These calculated values have been blurred a little, so none is exact

compound, space group, case, method, remark, result
4H-silicon carbide, -, interstitial C next to an interstitial O atom (C_i–O_i), approximate HSE06 hybrid DFT, -, E(+1/0) - E_VBM 2.26 eV
wurtzite gallium nitride, "P63mc, No. 186", substitutional Mn impurity at the Ga site next to a substitutional Sc impurity at the Ga site (Mn_Ga–Sc_Ga), approximate HSE06 hybrid DFT, -, E(0/-1) - E_VBM 1.45 eV
baddeleyite-type hafnium oxide, -, substitutional C impurity at the O site (C_O), approximate HSE06 hybrid DFT, the host may rearrange around C_O(+6); C_O(+6) may not be converged, E(+6/+4) - E_VBM 1.79 eV
alpha-Al2O3, R-3c, C on Al's site next to a vacancy of O, approximate HSE06 hybrid DFT, C_Al–v_O(-1) can rearrange into a lower defect; C_Al–v_O(-2) can rearrange into a lower defect; C_Al–v_O can rearrange into a lower defect, E(-1/-2) - E_VBM 7.44 eV
alpha-quartz silica, "P3221, No. 154", substitutional Al impurity at the Si site next to a substitutional Ge impurity at the Si site (Al_Si–Ge_Si), approximate HSE06 hybrid DFT, -, complex binding energy for Al_Si^{×} + Ge_Si^{×} → (Al_Si-Ge_Si)^{×} (positive means attraction) -0.21 eV
magnesium oxide (MgO), "Fm-3m, No. 225", Mg monovacancy next to an interstitial H atom (V_Mg–H_i), approximate HSE06 hybrid DFT, -, E(+1/0) - E_VBM 0.13 eV
zinc-blende GaAs, F-43m, Ga on As's site next to a vacancy of As, approximate HSE06 hybrid DFT, Ga_As–v_As(-3) can rearrange into a lower defect; Ga_As–v_As can rearrange into a lower defect; v_As can rearrange into a lower defect, complex binding energy for Ga_As′′ + V_As′ → (Ga_As-V_As)′′′ (positive means attraction) -0.27 eV
anatase (titanium dioxide), -, substitutional Y impurity at the Ti site next to a substitutional Y impurity at the Ti site (Y_Ti–Y_Ti), approximate HSE06 hybrid DFT, -, complex binding energy for Y_Ti′ + Y_Ti^{×} → (Y_Ti-Y_Ti)′ (positive means attraction) -0.2 eV